{"formula": "C₁₂H₁₁BrIN₃S₂", "sg": "P1̄", "xc": "ML-r²SCAN+rVV10", "mean electron mass [m_e]": 5.8}